Machine-learning estimates, not calculations

- film of Pm$\bar{3}$m Cu$_3$Au(111) on P4$_2$/mnm MgF$_2$(101): ML-predicted r2SCAN+rVV10 (remark: this method failed a lab check: work of separation) W$_{sep}$ 0.65 J m-2